SrNi4Ga6 [P-6m2, hexagonal] by ML-r2SCAN => ω_p 4.82 eV